Output of a DFT surrogate for materials that may not exist:

Calculations on Al3Sc(111) on BeO(10−10) (wurtzite structure) with ML-r²SCAN+rVV10 (remark: this method failed a lab check) yield an interface separation energy of 0.55 J m-2.
With ML-r²SCAN+rVV10 with HSE06 band edges, we obtain for cubic TmAu(110)/cubic C(110), coincidence cell 2 (remark: this method failed a lab check; 4f levels left out) an n-SBH of 4.34 eV.
Calculations on BeH35C10N25O8 in C2 with ML-r²SCAN+rVV10 yield a conduction-band effective mass of 9.2 mₑ.
With ML-r²SCAN+rVV10 with HSE06 band edges, we obtain for TiSi2(001) (Cmcm)/tetragonal CuGaS2(110) (remark: this method failed a lab check) an n-SBH of 0.91 eV.